Crystal & Space group & Case & Method & Remark & Result \\
\hline
ordered Ba$_{0.5}$Ca$_{0.5}$O & No. 141 & (100) face & ML-r2SCAN & - & ionization potential (IP) 3.31 eV \\
NbPd$_3$ (001) [I4/mmm] contact on La$_2$SiO$_5$ (100) [P2$_1$/c] & - & - & ML-r²SCAN+rVV10 with HSE06 band edges & this method failed a lab check & n-type barrier height 1.85 eV \\